- AlSb(100) on a ScAlN2(110) [wurtzite (10-10)] substrate, lattice match 2: ML-r²SCAN+rVV10 (remark: this method failed a lab check) interfacial work of separation 1.55 J m-2
- Ta2B(211) on a PtSe2(0001) substrate: ML-r²SCAN+rVV10 (remark: this method failed a lab check) interfacial work of separation 1.94 J m-2
- NbP(101) on a Cu(100) substrate, lattice match 3: ML-r²SCAN+rVV10 (remark: this method failed a lab check) interfacial work of separation 2.97 J m-2
- TiAl(101) on a perovskite CaSnO3(001) substrate: ML-r²SCAN+rVV10 (remark: this method failed a lab check) interfacial work of separation 3.69 J m-2
- P-43m Cu3TaSe4(110) on I4/mmm HfH2(101): ML-r²SCAN+rVV10 (remark: this method failed a lab check) interfacial work of separation 1.14 J m-2
- Hf(10-10) on a Cr3C(001) substrate: ML-r²SCAN+rVV10 (remark: this method failed a lab check) interfacial work of separation 5.25 J m-2
- P4/nmm NaMgAs(001) on P-3m1 La2O2S(0001): ML-r²SCAN+rVV10 (remark: this method failed a lab check) interfacial work of separation 0.49 J m-2
- Pmna PdP2O6(010) on I-42d SiO2(001): ML-r²SCAN+rVV10 (remark: this method failed a lab check) interfacial work of separation 1.66 J m-2
- RuAl(110) on a Cu(110) substrate, lattice match 2: ML-r²SCAN+rVV10 (remark: this method failed a lab check) interfacial work of separation 3.59 J m-2
- ZrMo2(111) on a trigonal SiO2(10-10) substrate: ML-r²SCAN+rVV10 (remark: this method failed a lab check) interfacial work of separation 3.83 J m-2
- Zr5Ge3(10-10) on a BaSe3(100) substrate: ML-r²SCAN+rVV10 (remark: this method failed a lab check) interfacial work of separation 3.28 J m-2
- Ti2GaN(10-10) on an InSe(0001) (P-6m2) substrate: ML-r²SCAN+rVV10 (remark: this method failed a lab check) interfacial work of separation 0.41 J m-2
- P43212 ZnP2(001) on R-3c Al2O3(0001), fit 2: ML-r²SCAN+rVV10 (remark: this method failed a lab check) interfacial work of separation 0.96 J m-2
- Immm Na2PtO2(001) on P63/mmc Ti(10-10): ML-r²SCAN+rVV10 (remark: this method failed a lab check) interfacial work of separation 2.73 J m-2
- ErMg(100) on an InSe(0001) (P63/mmc) substrate: ML-r²SCAN+rVV10 (remark: this method failed a lab check) interfacial work of separation 2.80 J m-2
- ZnAs(010) on a RbNdS2(10-14) substrate: ML-r²SCAN+rVV10 (remark: this method failed a lab check) interfacial work of separation 0.49 J m-2
- Fm-3m Al(111) on Fm-3m RbCl(100): ML-r²SCAN+rVV10 (remark: this method failed a lab check) interfacial work of separation 0.26 J m-2
- SrF2(110) on a BaI2(001) substrate, lattice match 2: ML-r²SCAN+rVV10 (remark: this method failed a lab check) interfacial work of separation 0.44 J m-2
- SrTiO3(110) on a Pd3P2S8(0001) substrate: ML-r²SCAN+rVV10 (remark: this method failed a lab check) interfacial work of separation 0.20 J m-2
- LaMg3(111) on a hexagonal RuTe2(0001) substrate: ML-r²SCAN+rVV10 (remark: this method failed a lab check) interfacial work of separation 1.84 J m-2
- orthorhombic BaTiO3(100) on an Y3Ge5(011) substrate: ML-r²SCAN+rVV10 (remark: this method failed a lab check) interfacial work of separation 1.61 J m-2
- MgF2(101) on an AlSb(110) substrate: ML-r²SCAN+rVV10 (remark: this method failed a lab check) interfacial work of separation 0.54 J m-2
- PtGe2(110) on a TaVO5(100) substrate: ML-r²SCAN+rVV10 (remark: this method failed a lab check) interfacial work of separation 0.50 J m-2
- LuS(100) on a Cu2O(111) substrate: ML-r²SCAN+rVV10 (remark: this method failed a lab check) interfacial work of separation 2.56 J m-2
- AlO2H(100) on a RbTmS2(10-14) substrate: ML-r²SCAN+rVV10 (remark: this method failed a lab check) interfacial work of separation 0.52 J m-2
- Fe3O4(111) on a cubic HfO2(111) substrate: ML-r²SCAN+rVV10 (remark: this method failed a lab check) interfacial work of separation 1.51 J m-2
- ZrC(100) on a WB(001) substrate: ML-r²SCAN+rVV10 (remark: this method failed a lab check) interfacial work of separation 3.30 J m-2
- AlInP2(100) [zincblende (110)] on a RbLaS2(0001) substrate: ML-r²SCAN+rVV10 (remark: this method failed a lab check) interfacial work of separation 0.19 J m-2
- Ca3GeO(121) on a Bi2O2Se(101) substrate: ML-r²SCAN+rVV10 (remark: this method failed a lab check) interfacial work of separation 1.61 J m-2
- InGaP2(100) [zincblende (110)] on a Li2O(111) substrate: ML-r²SCAN+rVV10 (remark: this method failed a lab check) interfacial work of separation 0.40 J m-2
- P4/mmm NbRu(111) on I-42m Zr3GeO8(001): ML-r²SCAN+rVV10 (remark: this method failed a lab check) interfacial work of separation 2.70 J m-2
- InGaP2(001) [zincblende (100)] on a KAuO2(010) substrate: ML-r²SCAN+rVV10 (remark: this method failed a lab check) interfacial work of separation 0.71 J m-2